A fitted model's guesses for known or invented materials (not simulated directly)

Sr₃Sc₂CrO₉ (C2/m) | ML-HSE | predicted band gap: 1.41 eV
Ga₂O₃ (R3̄c), O-site N (N_O) | ML-HSE (remark: further charges may be stable) | (+/0) thermodynamic transition level above the valence band edge: 1.48 eV
Zr₃Te₄As₄Se₄S₄(101̄0) (P31m) | ML-r2SCAN+rVV10 | surface energy γ: 0.59 J/m2
amorphous 49.2SnO₂·39.1GeO₂·6.7La₂O₃·5Ga₂O₃ | ML-r²SCAN (remark: a learned potential made the glass) | ε(0): 13.1